Calculated results with some random noise added

* Hf0.5Zr0.5O2 in hafnia's polar orthorhombic form, with Hf and Zr in alternate (001) planes, W substituting for Hf next to Y substituting for Zr: approximate HSE06 (remark: some electrons of W_Hf–Y_Zr(-7) may be the host's own; W_Hf–Y_Zr(-7) may not be converged; some electrons of W_Hf(-6) may be the host's own; W_Hf(-6) may not be converged; the host may rearrange around W_Hf(-6)) reaction energy gain for W_Hf(-6) + Y_Zr(-1) → W_Hf–Y_Zr(-7) -0.42 eV
* La2O3 (P-3m1), Si migration by the vacancy mechanism, hexagonal, on La's site, paired with a vacancy of La, charge -2: approximate r2SCAN (remark: The lowest form's or the saddle's largest moves, in the smaller cell and then in HSE06, add up to over 0.8 Å, so HSE06's value is less sure) migration barrier (within the (0 0 1) plane) 2.9 eV
* HfO2 (Pca21), titanium replacing a hafnium atom paired with a hydrogen atom at an interstitial site: approximate HSE06 binding energy associated with Ti_Hf(-1) + H_i(-1) → Ti_Hf–H_i(-2) 0.24 eV
* zinc-blende GaSb (F-43m), nearest-neighbor pair of tellurium replacing an antimony atom and a gallium atom occupying an antimony site: approximate HSE06 binding energy (positive if they attract) (Ga_Sb(-2) + Te_Sb(+1) → Ga_Sb–Te_Sb(-1)) 0.51 eV
* wurtzite BeO, B_Be-H_i pair: approximate HSE06 binding energy (attraction positive) for B_Be(+1) + H_i(+1) → B_Be–H_i(+2) -1.06 eV
* bixbyite Sc2O3, Mg on the Sc sublattice as a nearest neighbour of Mg occupying one Sc site: approximate HSE06 (remark: the host may rearrange around Mg_Sc–Mg_Sc(+2); the host may rearrange around Mg_Sc–Mg_Sc(+1)) thermodynamic +2/+1 level above the valence band -0.06 eV
* wurtzite AlN (P63mc), silicon at an aluminum site next to zinc substituting for aluminum: approximate HSE06 pair binding energy at total charge +1 0.57 eV
* β-SiC, O on C's site next to O on C's site: approximate HSE06 neutral complex dissociation energy 1.07 eV
* ZnO (P63mc), interstitial P diffusion, wurtzite, charge +5: approximate r2SCAN (remark: r2SCAN's barrier changed by +0.45 eV from the smaller supercell to the larger, so it may not be converged in the cell's size; In r2SCAN another form that isn't compact lies up to 0.2 eV below the one that the barrier counts from) hopping barrier for long-range diffusion (in all three dimensions) 2.73 eV
* diamond-cubic Ge (Fd-3m), one Si atom in place of a host Ge atom paired with the Ge monovacancy at nearest-neighbour distance: approximate HSE06 binding energy (positive if they attract) (Si_Ge(0) + v_Ge(-2) → Si_Ge–v_Ge(-2)) -0.1 eV
* periclase (MgO), F_O-H_i pair: approximate HSE06 binding energy (positive if they attract) (F_O(+1) + H_i(-1) → F_O–H_i(0)) 2.19 eV
* zinc-blende GaAs (F-43m), N_As-Sn_Ga pair: approximate HSE06 transition level below conduction band (0/-1) 0.64 eV